{"compound": "PbSnO3/K0.5Ag0.5NbO3 on SrSnO3(001)", "method": "an ML model of a dielectric-dependent hybrid + SOC", "remark": "this method failed a lab check", "conduction-band edge of K0.5Ag0.5NbO3 above that of PbSnO3 [eV]": -0.56}
{"compound": "CuInS2", "space_group": "I-42d", "system": "interstitial Cu (Cu_{i}) diffusion, ion charge: 1, path: the easiest", "method": "ML-r2SCAN on a learned potential's paths", "migration energy [eV]": 0.08}
{"compound": "Ca4InGa3O10", "space_group": "P21/c", "system": "(100) surface plane", "method": "ML-r2SCAN", "γ_surf [J/m²]": 1.23}
{"compound": "NaGdTi2O6", "space_group": "Pmn21", "system": "(010) surface", "method": "ML-r2SCAN", "VBM depth below vacuum [eV]": 6.71}
{"compound": "Ba4RhNbO8", "space_group": "Cmmm", "system": "temp. 300 K", "method": "ML-r2SCAN", "monoisotopic lattice thermal conductivity [W/m-K]": 5.0}
{"compound": "Al5BiS4", "space_group": "R3m", "method": "ML-HSE06+D3", "estimated energy gap [eV]": 0.37}
{"compound": "PbSb2O6-type MnSb2O6", "system": "O interstitial", "method": "ML-HSE06", "remark": "further charges may be stable", "E(0/+) - E_VBM [eV]": 0.95}
{"compound": "Y2CoRe3Ge3", "space_group": "C2/m", "method": "ML-HSE06", "estimated energy gap [eV]": 0.00}
{"compound": "C8H8AgN3O3", "space_group": "P-1", "method": "ML-r2SCAN+rVV10", "estimated energy gap [eV]": 2.72}
{"compound": "non-crystalline HfO2-ZnO-La2O3 (25 mol% ZnO and 8.7 mol% La2O3, balance HfO2)", "method": "ML-r2SCAN with HSE06's shift", "remark": "a learned potential made the glass; this method failed a lab check", "estimated Tauc bandgap E_g [eV]": 5.18}
{"compound": "GaAl", "space_group": "P-3m1", "system": "interstitial Al (Al_{i}) diffusion, path: the easiest", "method": "ML-r2SCAN on a learned potential's paths", "migration energy [eV]": 0.20}
{"compound": "non-crystalline MgO-TiO2-SiO2 (27 mol% TiO2 and 19 mol% SiO2, balance MgO)", "method": "ML-HSE06", "remark": "a learned potential made the glass", "estimated band gap including tail states [eV]": 4.53}
{"compound": "Ga2SiTe", "space_group": "I-42d", "system": "Co-for-Ga substitution", "method": "ML-r2SCAN with HSE06 band edges", "remark": "further charges may be stable", "E(−/0) - E_VBM [eV]": 0.48}
{"compound": "MgCdSc4O8", "space_group": "R3m", "method": "ML-r2SCAN+U", "enthalpy of formation [eV/atom]": -3.36}
{"compound": "SrHgI4", "space_group": "C2/m", "method": "ML-r2SCAN+rVV10", "average LTC at 300 K excluding isotope scattering, from r2SCAN Boltzmann transport calculations [W/m-K]": 0.36}
{"compound": "a-Al0.8Si0.2O0.97N0.42 in contact with InGaAs2", "method": "ML-r2SCAN with hybrid band edges", "remark": "a learned potential made the glass; this method failed a lab check", "conduction-band edge of Al0.8Si0.2O0.97N0.42 above that of InGaAs2 [eV]": 2.96}
{"compound": "CoB (001) (Pnma) contact on Ag2BaSnSe4 (001) (I222)", "method": "ML-r2SCAN+rVV10 with HSE06 band edges", "remark": "this method failed a lab check", "n-type Schottky barrier [eV]": 0.82}
{"compound": "InAlP2 (110) covered by RhIn", "method": "ML-r2SCAN", "interface energy E_int [J/m²]": 0.68}
{"compound": "CaCu2P4", "space_group": "Fddd", "method": "ML-r2SCAN", "shear modulus [GPa]": 40.3}
{"compound": "ZnO (0001) covered by Sc3Si5", "method": "ML-r2SCAN with HSE06 band edges", "remark": "this method failed a lab check", "n-type Schottky barrier [eV]": -0.60}
{"compound": "Ba2OTe (001) (P4/nmm) on top of SrTiO3 (100) (Pm-3m)", "method": "ML-r2SCAN+rVV10 with HSE06 band edges", "valence-band edge of Ba2OTe above that of SrTiO3 [eV]": 2.12}
{"compound": "Rb5SnP3", "space_group": "P21/c", "system": "(10-2) surface plane", "method": "ML-r2SCAN+rVV10", "VBM depth below vacuum [eV]": 2.06}
{"compound": "Fe4Pd2S7O", "space_group": "R-3m", "method": "ML-r2SCAN+rVV10", "estimated energy gap [eV]": 0.00}
{"compound": "TaNi2", "space_group": "Immm", "system": "(107) surface plane", "method": "an ML model of the study of adsorption in HSE06+D4 (starting from r2SCAN+rVV10's structures)", "E_ads(S) from HSE06+D4 [eV]": -2.91}